Machine-learning estimates, not calculations

{"formula": "ZrTe2(0001)/Ta(100) stack", "xc": "ML-estimated r²SCAN+rVV10", "work of separation [J/m2]": 2}
{"formula": "CuSe2(010)/Cr5B3(001) stack", "xc": "ML-estimated r²SCAN+rVV10", "work of separation [J/m2]": 4.06}